Approximate values from a learned model (not first-principles results)

* CaAsPO6 [Amm2, #38], H interstitial defect: an ML model of the study of a defect (r2SCAN, against HSE06's band edges) (remark: further charges may be stable) ΔH_f of the defect at E_F = E_VBM + E_g/2 in its most favorable growth limit 0.6 eV
* Cu4BeSn3 [I4/mmm, #139], (100) face: an ML model of the study of adsorption in HSE06 (starting from r2SCAN's structures) HSE06 adsorption energy of CH3 0.7 eV
* F-43m BP(110) on P-4m2 AlGaAs2(100) [zincblende (110)]: ML-r2SCAN+rVV10 with HSE06 band edges ΔE_v (BP relative to AlGaAs2) 0.2 eV
* Sc3InN [Pm-3m, #221], (211) face: ML-r2SCAN specific surface energy 1.8 J m-2